Neural-network predictions for real and hypothetical materials (not simulated directly).

Calculations on HfAu2Ga5 [I4/mmm] with ML-r2SCAN yield a C13 of 89 GPa.